Surrogate-model predictions

estimated r2SCAN+rVV10 run on film of cubic PdCu3(110) on cubic Xe(110) (remark: this method failed a lab check: work of separation) finished: ideal work of separation = 0.3 J m⁻²
estimated r2SCAN+rVV10 run on film of tetragonal Nb3Si2(100) on cubic TiTc(100) finished: ideal work of separation = 5.6 J m⁻²
estimated r2SCAN+rVV10 run on film of orthorhombic Ti2Se(100) on cubic FeRh(110) finished: ideal work of separation = 3.2 J m⁻²
estimated r2SCAN+rVV10 run on film of hexagonal Li3As(0001) on monoclinic BaTi2O5(001) finished: ideal work of separation = 0.8 J m⁻²